Output of a DFT surrogate for possibly hypothetical materials (not calculations):

When the BiS2(10-1)/Ba3SiO5(110) interface is calculated with ML-r²SCAN+rVV10 with HSE06 band edges, the band offset CBM(BiS2) − CBM(Ba3SiO5) is -2.92 eV.
We ran ML-DFT (r2SCAN) on SrCdS2 [Pmn21] and found that its hole–LO-phonon Fröhlich coupling αh is 2.36.
We ran ML-DFT (r2SCAN) on ZrCoAs [Pnma] and found that its product of resistivity and mean free path is 125 ×10⁻¹⁶ Ω m².
We ran ML-DFT (r2SCAN) on ScSb [Fm-3m] and found that its magnetic moment per atom is 0.000 Bohr magnetons per atom.
We ran ML-DFT (r2SCAN) on Y3Al2Ir [P4/mmm] and found that its imaginary part of the interband dielectric function at 1.5 eV is 30.2.
We ran ML-DFT (r2SCAN) on K2CdBr4 [Pbam] and found that its vibrational Helmholtz energy A_vib at 50 K is 15.7 meV/atom.
When Nb2Co5Au5 [C2/m] is calculated with ML-DFT (r2SCAN), the real relative permittivity (n² − k²) at 633 nm is 2.1.
When Sr3(BO3)2 [R-3c] is calculated with ML-DFT (r2SCAN), the highest long-wavelength LO phonon frequency ωLO is 1316 cm^-1.